| formula | theory | remark | result |
|---|---|---|---|
| amorphous Ti0.6Lu0.4O1.54N0.17 on GaN | ML-r²SCAN with hybrid band edges | a learned potential made the glass; this method failed a lab check | conduction band discontinuity (Ti0.6Lu0.4O1.54N0.17 relative to GaN) 0.72 eV |
| amorphous Ho0.6Hf0.4O1.7 on monolayer MoS2 | ML-r²SCAN with hybrid band edges | a learned potential made the glass; this method failed a lab check; 4f levels left out | conduction band discontinuity (Ho0.6Hf0.4O1.7 relative to MoS2) 3.21 eV |
| a-Y0.7Si0.3O1.65/InGaAs2 interface | ML-r²SCAN with hybrid band edges | a learned potential made the glass; this method failed a lab check | conduction band discontinuity (Y0.7Si0.3O1.65 relative to InGaAs2) 3.19 eV |
| a-Ti0.8V0.2O2.1/GaN interface | ML-r²SCAN with hybrid band edges | a learned potential made the glass; this method failed a lab check | conduction band discontinuity (Ti0.8V0.2O2.1 relative to GaN) 0.55 eV |
| a-Pr0.8Zr0.2O1.6/single-layer WSe2 interface | ML-r²SCAN with hybrid band edges | a learned potential made the glass; this method failed a lab check; 4f levels left out | conduction band discontinuity (Pr0.8Zr0.2O1.6 relative to WSe2) 2.84 eV |
| a-Dy0.8Al0.2O1.9/single-layer MoSe2 interface | ML-r²SCAN with hybrid band edges | a learned potential made the glass; this method failed a lab check; 4f levels left out | conduction band discontinuity (Dy0.8Al0.2O1.9 relative to MoSe2) 2.81 eV |
| a-Ti2O3/single-layer WSe2 interface | ML-r²SCAN with hybrid band edges | a learned potential made the glass; this method failed a lab check | conduction band discontinuity (Ti2O3 relative to WSe2) -0.12 eV |
| a-Zr0.6Hf0.4O2/Si3Ge interface | ML-r²SCAN with hybrid band edges | a learned potential made the glass; this method failed a lab check | conduction band discontinuity (Zr0.6Hf0.4O2 relative to Si3Ge) 1.48 eV |
| a-Dy0.7Zr0.3O1.41N0.16/single-layer WS2 interface | ML-r²SCAN with hybrid band edges | a learned potential made the glass; this method failed a lab check; 4f levels left out | conduction band discontinuity (Dy0.7Zr0.3O1.41N0.16 relative to WS2) 2.76 eV |
| a-Si0.8Al0.2O1.38N0.35/InP interface | ML-r²SCAN with hybrid band edges, after melting in r²SCAN | this method failed a lab check | conduction band discontinuity (Si0.8Al0.2O1.38N0.35 relative to InP) 3.98 eV |
| a-Si0.7B0.3O1.13N0.48/4H-SiC interface | ML-r²SCAN with hybrid band edges | a learned potential made the glass; this method failed a lab check | conduction band discontinuity (Si0.7B0.3O1.13N0.48 relative to 4H-SiC) 2.97 eV |
| a-Be0.8Nb0.2O1.8N0.2/GaN interface | ML-r²SCAN with hybrid band edges | a learned potential made the glass; this method failed a lab check | conduction band discontinuity (Be0.8Nb0.2O1.8N0.2 relative to GaN) 1.56 eV |